Surrogate-model predictions

| Formula | Method | Remark | Ideal work of separation (W_sep) [J m⁻²] |
|---|---|---|---|
| SiO₂ (101) [I-42d]/orthorhombic AlTaO₄ (010) interface | ML-predicted r2SCAN+rVV10 | - | 2.56 |
| cubic PrB₆ (111)/rhombohedral B₆As (01-12) interface | ML-predicted r2SCAN+rVV10 | this method failed a lab check: work of separation | 2.31 |
| P-6m2 WC(10-10) on Pnma BaCeO3(010) | ML-predicted r2SCAN+rVV10 | this method failed a lab check: work of separation | 1.52 |
| cubic Ag (110)/hexagonal ZrTe (11-20) interface | ML-predicted r2SCAN+rVV10 | - | 1.35 |
| orthorhombic Ru₅Si₃ (100)/cubic Na₂O (111) interface | ML-predicted r2SCAN+rVV10 | this method failed a lab check: work of separation | 1.33 |
| cubic Si (111)/tetragonal NdOCl (001) interface | ML-predicted r2SCAN+rVV10 | - | 0.57 |
| hexagonal Zr₅Al₃C (10-10)/hexagonal WSe₂ (0001) interface | ML-predicted r2SCAN+rVV10 | this method failed a lab check: work of separation | 0.8 |
| tetragonal Ti₅Se₄ (110)/tetragonal BAsO₄ (100) interface | ML-predicted r2SCAN+rVV10 | this method failed a lab check: work of separation | 0.66 |
| tetragonal SrTiN₂ (001)/hexagonal WS₂ (0001) interface | ML-predicted r2SCAN+rVV10 | - | 0.7 |
| TaN (10-10) [P-6m2]/cubic CaO (100) interface | ML-predicted r2SCAN+rVV10 | this method failed a lab check: work of separation | 0.72 |
| cubic Y₂C₃ (110)/rhombohedral KYS₂ (10-14) interface | ML-predicted r2SCAN+rVV10 | this method failed a lab check: work of separation | 1.08 |
| hexagonal ScTe (10-10)/cubic CoAl (111) interface | ML-predicted r2SCAN+rVV10 | - | 2.16 |